# Output of a DFT surrogate for real and hypothetical materials (not simulated directly)

ML-DFT-r2SCAN predicts that FeAl on InAlAs2(110) has an interfacial energy of 1.06 J m-2.
ML-DFT-r2SCAN predicts that Nb₃Au on a GaN (0001̄) substrate has an interfacial energy of 0.76 J m-2.
ML-DFT-r2SCAN predicts that LaS on a Ge (110) substrate has an interfacial energy of 0.72 J m-2.
ML-DFT-r2SCAN gives W₂B on a Si (001) substrate, with interfacial Cl an interfacial energy of 1.61 J m-2.